Estimates from a network trained on simulations for real and hypothetical materials (not calculations):

According to ML-HSE06 on a learned potential's paths, Al vacancy (V(Al)) diffusion in ordered Ga₀.₅Al₀.₅P (R3m) (ion charge: 3, path: the easiest) has a migration barrier of 1.9 eV.
At the ML-r²SCAN level, ScTi2Pd6 (R-3m) shows a plasma frequency of 3.3 eV.
At the ML-r2SCAN+rVV10 with HSE06 band edges level, monolayer SnO on Rh(110) (remark: this method failed a lab check) shows an electron barrier of 2.1 eV.
According to ML-r2SCAN+rVV10 with HSE06 band edges, Fm-3m LaS(100) on Cmc21 Cs2S3(010) (remark: this method failed a lab check) has an electron barrier of 0.2 eV.
According to ML-r²SCAN, the ScNiSi/α-Ga₂O₃(0001) contact has an interface energy of -3.0 J/m².
According to ML-HSE06 + spin-orbit coupling, the interface of Ga₀.₁₈₇₅In₀.₈₁₂₅As with In₀.₂₅Ga₀.₇₅As₀.₃₁₂₅Sb₀.₆₈₇₅, pseudomorphic on InP(001) (remark: this method failed a lab check) has a hole barrier from the first layer into the second of -0.6 eV.
At the ML-BEEF-vdW, on RPBE's structures level, Au₃Se (110) (Pm3̄m) shows an adsorption energy of S by BEEF-vdW of 0.0 eV.
At the ML-r2SCAN with HSE06 band edges level, the Ta₂Ni/Cd₂SeTe(110) contact (remark: this method failed a lab check) shows an electron barrier of -0.3 eV.
According to ML-HSE06 + spin-orbit coupling, the interface of Zn₀.₄₃₇₅Hg₀.₅₆₂₅S with Al₀.₂₅Ga₀.₇₅As₀.₆₈₇₅P₀.₃₁₂₅, pseudomorphic on Zn₀.₇₅Cd₀.₂₅Se(001) (remark: this method failed a lab check) has a hole barrier from the first layer into the second of -0.7 eV.
According to ML-r²SCAN, pyrochlore Dy₂Ti₂O₇ has a shear modulus of 113 GPa.
According to ML-r2SCAN+rVV10 with HSE06 band edges, I41/a BaMoO4(001) on F-43m CuBr(100) has a valence offset (film less substrate) of -3.1 eV.
At the ML-r2SCAN+rVV10 with HSE06 band edges level, the Td-WTe₂/TiS₃ monolayer junction (remark: this method failed a lab check) shows an electron barrier of 0.3 eV.